At the ML-r2SCAN+rVV10 with HSE06 band edges level, Hf2Te(100)/La2O2Te(103) (remark: this method failed a lab check) shows a φBn of 0.87 eV.

According to ML-r2SCAN+rVV10 with HSE06 band edges, Y2BiO2(001)/TiO2(101) (I4_1/amd) (remark: this method failed a lab check) has a φBn of 0.00 eV.

At the ML-r2SCAN+rVV10 with HSE06 band edges level, Pnma SrNbO3(010) on P-3c1 Mg4Ta2O9(0001) (remark: this method failed a lab check) shows a φBn of 0.80 eV.

At the ML-r2SCAN+rVV10 with HSE06 band edges level, Ta(110)/Rb2Te(111) (remark: this method failed a lab check) shows a φBn of 0.03 eV.

At the ML-r2SCAN+rVV10 with HSE06 band edges level, P4/nmm ZrS(001) on I4/mmm Na3PaF8(001) (remark: this method failed a lab check) shows a φBn of 1.06 eV.

According to ML-r2SCAN+rVV10 with HSE06 band edges, Pnma Ni2Si(100) on P-3m1 PtS2(0001) (remark: this method failed a lab check) has a φBn of 0.56 eV.

At the ML-r2SCAN+rVV10 with HSE06 band edges level, ScB2(10-11)/FeBO3(0001) (remark: this method failed a lab check) shows a φBn of 1.03 eV.

According to ML-r2SCAN+rVV10 with HSE06 band edges, LaS(100)/trigonal SiO2(10-10) (remark: this method failed a lab check) has a φBn of 2.64 eV.

At the ML-r2SCAN+rVV10 with HSE06 band edges level, VNi3(001)/SnO(001) (remark: this method failed a lab check) shows a φBn of -0.10 eV.

At the ML-r2SCAN+rVV10 with HSE06 band edges level, Mo(110)/InGaZnO4(11-20) (remark: this method failed a lab check) shows a φBn of -0.17 eV.

At the ML-r2SCAN+rVV10 with HSE06 band edges level, Pt2Si(112)/CaF2(111) (remark: this method failed a lab check) shows a φBn of 4.12 eV.

According to ML-r2SCAN+rVV10 with HSE06 band edges, Au(111)/Y3TaO7(010) (remark: this method failed a lab check) has a φBn of 2.79 eV.

According to ML-r2SCAN+rVV10 with HSE06 band edges, Zr(0001)/GeSe(100) (remark: this method failed a lab check) has a φBn of 0.37 eV.

At the ML-r2SCAN+rVV10 with HSE06 band edges level, tetragonal YSi2(001)/GeSb2Te4(0001) (remark: this method failed a lab check) shows a φBn of 0.00 eV.

At the ML-r2SCAN+rVV10 with HSE06 band edges level, Pd2Si(0001)/BaS3(001) (remark: this method failed a lab check) shows a φBn of 0.84 eV.

According to ML-r2SCAN+rVV10 with HSE06 band edges, ZrTe2(0001)/CaS(100) (remark: this method failed a lab check) has a φBn of 2.73 eV.

At the ML-r2SCAN+rVV10 with HSE06 band edges level, Pt(110)/BaZrO3(100) (remark: this method failed a lab check) shows a φBn of 2.19 eV.

According to ML-r2SCAN+rVV10 with HSE06 band edges, Pd3Sn(100)/tetragonal ZrO2(001) (remark: this method failed a lab check) has a φBn of 1.52 eV.

At the ML-r2SCAN+rVV10 with HSE06 band edges level, WTe2(001)/InSb(100) (remark: this method failed a lab check) shows a φBn of 0.22 eV.

At the ML-r2SCAN+rVV10 with HSE06 band edges level, LuRh2(110)/CsHgF3(100) (remark: this method failed a lab check) shows a φBn of -0.22 eV.

At the ML-r2SCAN+rVV10 with HSE06 band edges level, Fe3Si(100)/AlN(11-20) (remark: this method failed a lab check) shows a φBn of 2.79 eV.

According to ML-r2SCAN+rVV10 with HSE06 band edges, LaGa2(10-11)/LuTaO4(010) (remark: this method failed a lab check) has a φBn of 0.68 eV.

According to ML-r2SCAN+rVV10 with HSE06 band edges, Pt2Si3(0001)/NaI(100) (remark: this method failed a lab check) has a φBn of 2.09 eV.

At the ML-r2SCAN+rVV10 with HSE06 band edges level, Sb(0001)/MgCl2(0001) (remark: this method failed a lab check) shows a φBn of 2.21 eV.

According to ML-r2SCAN+rVV10 with HSE06 band edges, BaAg5(11-21)/AgInTe2(110) (remark: this method failed a lab check) has a φBn of 0.14 eV.

At the ML-r2SCAN+rVV10 with HSE06 band edges level, R-3m Bi4Se3(0001) on P-4m2 AlInAs2(100) [zincblende (110)] (remark: this method failed a lab check) shows a φBn of 0.82 eV.

At the ML-r2SCAN+rVV10 with HSE06 band edges level, HoHg(110)/LiNbO3(11-20) (remark: this method failed a lab check; 4f levels left out) shows a φBn of 0.47 eV.

According to ML-r2SCAN+rVV10 with HSE06 band edges, HoTl(100)/CaF2(111) (remark: this method failed a lab check; 4f levels left out) has a φBn of 1.44 eV.

At the ML-r2SCAN+rVV10 with HSE06 band edges level, Im-3m Ta(110) on I41/a SrWO4(101) (remark: this method failed a lab check) shows a φBn of 0.90 eV.

At the ML-r2SCAN+rVV10 with HSE06 band edges level, Ta2C(01-11)/Co3O4(110) (remark: this method failed a lab check) shows a φBn of 1.26 eV.

According to ML-r2SCAN+rVV10 with HSE06 band edges, P-6m2 WC(10-10) on P63/mmc MoTe2(0001) (remark: this method failed a lab check) has a φBn of 0.83 eV.

At the ML-r2SCAN+rVV10 with HSE06 band edges level, YbSi2(10-11)/MgTe2O5(010) (remark: this method failed a lab check) shows a φBn of 1.27 eV.